The following values are all machine-learning estimates of the named functional's results, rather than calculations or measurements. Some random noise has been added.

We consider interstitial N next to interstitial N in monoclinic ZrO2 (P21/c), for which the estimated HSE06 E_b (neutral pair from neutral constituents, isolated defects minus complex) is about 3.6 eV.
For reference, the estimated HSE06 binding energy (neutral defects, > 0 is attractive) for the niobium–platinum complex (Nb_i–Pt_Ti) in anatase TiO2 (I41/amd) is about 3.5 eV.
Estimated HSE06 | interstitial Mn next to interstitial Zn in HfZrO4 (Pc, an ordered alloy) | binding energy Eb for neutral defects (positive if bound) | 0.5 eV
In this work, the association energy for neutral defects (isolated defects minus complex) for Bi on O's site next to Ta on Ti's site in rutile TiO2 (P42/mnm) at the estimated HSE06 level is 1.24 eV.
The complex binding energy for neutral pair from neutral constituents (energy cost of separating the pair) obtained with estimated HSE06 for Na on Ga's site next to interstitial Na in zinc-blende GaP (F-43m) is 2.9 eV.
Checked the estimated HSE06 E_b (neutral defects, energy released on pairing) for interstitial Hf next to interstitial N in zinc-blende CdTe (F-43m) and got 4.2 eV.
The pair binding energy (neutral pair from neutral constituents, energy cost of separating the pair) for Sb on O's site next to interstitial H in α-quartz SiO2 (P3221), according to estimated HSE06, is 4.0 eV.
Next is Nb_{i}–F_{O} in monoclinic Ga2O3, where estimated HSE06 puts the complex binding energy (neutral pair from neutral constituents, energy released on pairing) at about -1.0 eV.
